* amorphous Si54Al41Y5 oxide: ML-r2SCAN+rVV10 (remark: a learned potential made the glass) energy of formation -3.08 eV/atom
* amorphous Zr43Sr36Mo21 oxide: ML-r2SCAN+rVV10 (remark: a learned potential made the glass) energy of formation -3.24 eV/atom
* amorphous Fe82P10Si3B5: ML-r²SCAN (remark: a learned potential made the glass) energy of formation -0.03 eV/atom
* amorphous In38Sb18Te44: ML-r2SCAN+rVV10 (remark: a learned potential made the glass) energy of formation -0.19 eV/atom